| crystal | symmetry | method | remark | result |
|---|---|---|---|---|
| glassy Ge38As37Se25 | - | ML-r2SCAN+rVV10 | a learned potential made the glass | density (d) 4.86 g/cm3 |
| Be2Al3BS8 | No. 92 | ML-DFT-r2SCAN | - | predicted E_g 2.78 eV |
| Nb2CS2 contact to 1L antimonene | - | ML-r2SCAN+rVV10 | - | work of adhesion W_adh for rigid separation 0.30 J/m² |
| glassy As14Sb19Se67 | - | ML-DFT-HSE06 | a learned potential made the glass | predicted band gap (tail states excluded) 1.74 eV |
| Nb3LaO | No. 8 | ML-DFT-r2SCAN | - | shear modulus μ 41.6 GPa |
| Sr6BiAl(BO3)6 | R-3 | ML-DFT-r2SCAN | - | hole effective mass m_h* 8.6 m₀ |
| ZrB12(100)/ilmenite-type CaSnO3(01-12) interface | - | ML-r2SCAN+rVV10 | this method failed a lab check | work of interfacial separation 2.39 J/m² |
| La2In6Fe6Te15S4 | P-1 | ML-DFT-r2SCAN | - | m_e* 4.7 m₀ |
| Nd3PrS6 | No. 84 | ML-DFT-r2SCAN | - | static dielectric constant κ 17.0 |
| IrSb2S5 | No. 7 | ML-r2SCAN+rVV10 | - | predicted E_g 0.00 eV |
| Ta27C4N6 | No. 3 | ML-DFT-r2SCAN | - | ΔE_f -0.69 eV atom⁻¹ |
| SrHf4S8 | No. 166 | ML-DFT-HSE06 | - | predicted E_g 0.00 eV |
| BaAu2O(PO4)2 | C2 | ML-r2SCAN+U and HSE06 | - | static dielectric constant κ 7.2 |
| WNi4Pt5(1 0 1) slab | No. 123 | ML-DFT-r2SCAN | - | E_vac − E_F 4.93 eV |
| ScAs(100)/RuGe(100) interface | - | ML-r2SCAN+rVV10 | this method failed a lab check | work of interfacial separation 2.03 J/m² |
| glassy (HfO2)0.702(La2O3)0.19(TiO2)0.107 | - | ML-DFT-r2SCAN | a learned potential made the glass | ε(0) 21.5 |